Machine-learning estimates, not calculations

hexagonal YB2(10-10)/hexagonal NbAu2(10-11) / estimated r2SCAN+rVV10 / work of separation per unit area 3.94 J/m^2
tetragonal Sn(101)/hexagonal AuSn(10-10) / estimated r2SCAN+rVV10 / work of separation per unit area 1.08 J/m^2
Ba(110)–Nb2O5(100) interface / estimated r2SCAN+rVV10 (remark: this method failed a lab check: a work of adhesion's change between two substrates) / interface separation energy 1.7 J/m^2
body-centered cubic Nb(110)/chalcopyrite AgAlTe2(110) / estimated r2SCAN+rVV10 (remark: this method failed a lab check: work of separation) / work of separation per unit area 2.09 J/m^2
Re(0001)–HfGeO4(112) interface / estimated r2SCAN+rVV10 (remark: this method failed a lab check: a work of adhesion's change between two substrates) / interface separation energy 2.18 J/m^2
orthorhombic InGaN2(110) [wurtzite (10-10)]/monoclinic PbTi3O7(001) / estimated r2SCAN+rVV10 / work of separation per unit area 1.17 J/m^2
Pm-3m MgPd(111) on Immm Ti3B4(001) / estimated r2SCAN+rVV10 / work of separation per unit area 3.04 J/m^2
orthorhombic Y4C5(010)/monoclinic Sr2Ru3O10(100) / estimated r2SCAN+rVV10 / work of separation per unit area 3.87 J/m^2
body-centered cubic Nb(100)/zircon-type HfSiO4(100) / estimated r2SCAN+rVV10 (remark: this method failed a lab check: work of separation) / work of separation per unit area 1.5 J/m^2
cubic ZrB12(100)/tetragonal TiGa3(001) / estimated r2SCAN+rVV10 / work of separation per unit area 3.82 J/m^2
tetragonal Mo2N(001)/marcasite-type NiSb2(101) / estimated r2SCAN+rVV10 / work of separation per unit area 1.89 J/m^2
tetragonal Ta2Si(112)/rhombohedral SnSb2Te4(0001) / estimated r2SCAN+rVV10 (remark: this method failed a lab check: work of separation) / work of separation per unit area 2.13 J/m^2
monoclinic Ni3Sn4(001)/body-centered cubic Ta(100) / estimated r2SCAN+rVV10 / work of separation per unit area 3.48 J/m^2
Ce(111)–YF3(010) interface / estimated r2SCAN+rVV10 (remark: this method failed a lab check: a work of adhesion's change between two substrates) / interface separation energy 0.74 J/m^2
hexagonal Tm(0001)/trigonal Sm2O2S(0001) / estimated r2SCAN+rVV10 (remark: this method failed a lab check: work of separation) / work of separation per unit area 2.72 J/m^2
cubic AlAs(110)/zircon-type CaCrO4(101) / estimated r2SCAN+rVV10 / work of separation per unit area 1 J/m^2
tetragonal CoPt(100)/orthorhombic YCuS2(100) / estimated r2SCAN+rVV10 (remark: this method failed a lab check: work of separation) / work of separation per unit area 1.53 J/m^2
P63/mmc Ti2GaC(10-10) on Fm-3m PbTe(100) / estimated r2SCAN+rVV10 (remark: this method failed a lab check: work of separation) / work of separation per unit area 1.28 J/m^2
B1 LiH(100)/rhombohedral Sb2TeSe2(0001) / estimated r2SCAN+rVV10 / work of separation per unit area 0.27 J/m^2
Ibam Ti6Ge5(010) on R-3m RbDyO2(10-14) / estimated r2SCAN+rVV10 (remark: this method failed a lab check: work of separation) / work of separation per unit area 1.28 J/m^2
Cu(111)–V-terminated SrVO3(001) interface / estimated r2SCAN+rVV10 (remark: this method has passed no lab check, and failed one on pairs that react) / interface separation energy 1.31 J/m^2
cubic YMg(110)/cubic ZnS(110) / estimated r2SCAN+rVV10 (remark: this method failed a lab check: work of separation) / work of separation per unit area 2.01 J/m^2
tetragonal TlInSe2(100)/orthorhombic YF3(101) / estimated r2SCAN+rVV10 / work of separation per unit area 0.36 J/m^2
P6/mmm ThIr5(11-21) on Fd-3m YIr2(111) / estimated r2SCAN+rVV10 / work of separation per unit area 4.55 J/m^2
orthorhombic CuSe2(101)/AlB2-type ThNi2(10-10) / estimated r2SCAN+rVV10 / work of separation per unit area 3.44 J/m^2
cubic Fe3O4(111)/tetragonal Ba2ZrO4(001) / estimated r2SCAN+rVV10 (remark: this method failed a lab check: work of separation) / work of separation per unit area 1.27 J/m^2
TiSi2(001) (Fddd)/cubic Ge(111) / estimated r2SCAN+rVV10 (remark: this method failed a lab check: work of separation) / work of separation per unit area 1.91 J/m^2
Pm-3m CsPbCl3(110) on Pm-3m KHgF3(110) / estimated r2SCAN+rVV10 / work of separation per unit area 0.53 J/m^2
Zr(0001)–MoC(10−11) interface / estimated r2SCAN+rVV10 (remark: this method has passed no lab check, and failed one on pairs that react) / interface separation energy 4.37 J/m^2
NiAs-type RhTe(10-10)/monoclinic AlNbO4(001) / estimated r2SCAN+rVV10 (remark: this method failed a lab check: work of separation) / work of separation per unit area 0.27 J/m^2
I4/mmm WSi2(001) on P63/mmc Co(10-11) / estimated r2SCAN+rVV10 / work of separation per unit area 4.5 J/m^2
L12 ThRh3(100)/CsCl-type HoMg(100) / estimated r2SCAN+rVV10 / work of separation per unit area 4.21 J/m^2